{"formula": "InYS3", "sg": "Cmc21", "xc": "ML-r2SCAN+rVV10", "predicted energy band gap [eV]": 2.37}
{"formula": "tetragonal Nb3Ge5", "sg": "P-42_1m, no. 113", "xc": "ML-r²SCAN", "predicted energy band gap [eV]": 0.00}